Ni2AuNb in P4mm
functional: ML-HSE06
predicted energy gap: 0.0 eV

monoclinic BiAgBr4 in C2/c, #15
functional: ML-HSE06
predicted energy gap: 3.3 eV

hexagonal Al3GaN4 in P6_3mc, #186
functional: ML-HSEsol
predicted energy gap: 5.0 eV

monoclinic RhZr7Br5Cl16F35 in C2, #5
functional: ML-HSE06
predicted energy gap: 1.7 eV

triclinic NbLa2Pb6Ge2Te13 in P-1, #2
functional: ML-HSE06
predicted energy gap: 0.8 eV

tetragonal InHg2OsO4 in I-42m, #121
functional: ML-HSE06+D3
predicted energy gap: 0.0 eV

triclinic La2OCl4 in P-1, #2
functional: ML-HSE06
predicted energy gap: 5.9 eV

Pb3BiAuS5 in R3m
functional: ML-HSE06
predicted energy gap: 1.1 eV

OsOICl in Imm2
functional: ML-HSE06
predicted energy gap: 0.9 eV

AgScSi2Sb4 in P21/c
functional: ML-HSE06
predicted energy gap: 0.3 eV

tetragonal PbMg7Se6O2 in P4/mmm, #123
functional: an ML model of an optimally tuned hybrid with spin-orbit coupling
predicted energy gap: 1.3 eV

monoclinic Cd2YSr3O6 in C2/m, #12
functional: ML-HSE06
predicted energy gap: 0.0 eV

monoclinic Ag2GeCl4 in Cm, #8
functional: ML-HSE06
predicted energy gap: 3.3 eV

triclinic RhCoSe6 in P-1, #2
functional: ML-HSE06
predicted energy gap: 0.0 eV

monoclinic Al3Ga2Mg in C2/m, #12
functional: ML-HSE06
predicted energy gap: 0.0 eV

orthorhombic ZrZnTeO6 in Pbcn, #60
functional: ML-HSE06
predicted energy gap: 4.3 eV